Learned estimates of DFT results for real and hypothetical materials

[ML-DFT-r2SCAN] a-Al19.4Si9.5Y9.1O61.9 (remark: a learned potential made the glass): estimated band gap including tail states = 4.45 eV
[ML-DFT-r2SCAN] LiCu2PSe4 [I-42m, tetragonal]: CBM effective mass = 0.55 mₑ
[ML-DFT-r2SCAN] Y5Pd2Al [I4/mcm, tetragonal]: estimated electronic band gap = 0.00 eV
[ML-DFT-r2SCAN] Mo [Im-3m, cubic], dilute limit of Ru doping: enthalpy of dissolution of the solute from its elemental form = 0.60 eV
[ML-DFT-r2SCAN] a-Ta10.7Bi9.7Y7.9Si6.2O65.5 (remark: a learned potential made the glass): static relative permittivity ε_r = 18.2
[ML-r2SCAN+rVV10] bilayer CoCl2 (remark: this method failed a lab check): ideal work of separation = 0.207 J/m^2
[ML-DFT-r2SCAN] Ti3Ta2B6 (0 1 0) surface [Cmmm, orthorhombic]: surface energy per unit area = 3.14 J/m^2
[ML-r2SCAN+U] Rb2K4Co2O5 [P42/mmc, tetragonal]: CBM effective mass = 0.66 mₑ
[ML-HSEsol] CsZn2InTe2Se2 [P1, triclinic]: estimated electronic band gap = 2.23 eV
[ML-r2SCAN+rVV10] BaSc2F8 (1 0 0) surface [C2, monoclinic], from the bulk band edges: E_vac − E_VBM = 9.50 eV
[ML-HSE06 + spin-orbit coupling] junction between In0.5Al0.0625Ga0.4375As and In0.1875Al0.0625Ga0.75As0.5Sb0.5 on a (001) InP substrate (remark: this method failed a lab check): E_v(first layer) - E_v(second layer) = -0.45 eV
[ML-r2SCAN+rVV10] Ta(OH)5·H2O [Cm, monoclinic]: estimated electronic band gap = 4.36 eV
[ML-r2SCAN+rVV10] Fe13H14O2S2 [P-1, triclinic]: CBM effective mass = 6.1 mₑ
[ML-DFT-HSE06] Li2HfSe3 [C2/m, monoclinic]: clamped-ion dielectric permittivity ε(∞) = 6.85
[ML-r2SCAN+rVV10 with HSE06 band edges] LiI(100) [Fm-3m]/MoS2(0001) [R3m]: E_v(film) - E_v(substrate) = -0.47 eV
[ML-r2SCAN+rVV10] TiW2Se2S4 [P3m1, trigonal]: unscreened plasma frequency = 0.66 eV
[ML-DFT-HSE06] RbNdF4 [P-3, trigonal]: clamped-ion dielectric permittivity ε(∞) = 2.28
[ML-DFT-r2SCAN] Fe3Si on Si(001), with segregated C: specific interfacial energy = 2.24 J/m^2
[ML-r2SCAN+rVV10] I4/mmm SrGa4(101) on F-43m InP(110) (remark: this method failed a lab check): work of separation W_sep = 1.30 J/m^2
[ML-r2SCANh] PbLaSn2SiP3S12 [P1, triclinic], neutral vacancy on the Sn sublattice, in the tin-rich limit: defect formation enthalpy ΔH_f = 2.20 eV
[ML-r2SCAN+rVV10] Cs3KCl4 [Cmmm, orthorhombic]: hole effective mass m_p* = 3.14 mₑ
[ML-DFT-r2SCAN] Sr2EuCu3O7 (0 0 1) surface [Pmmm, orthorhombic]: surface energy per unit area = 0.98 J/m^2
[ML-DFT-r2SCAN] Pa2Mn3Fe [Ama2, orthorhombic]: unscreened plasma frequency = 1.81 eV
[ML-DFT-r2SCAN] Ni4ZnB [Immm]: unscreened plasma frequency = 3.82 eV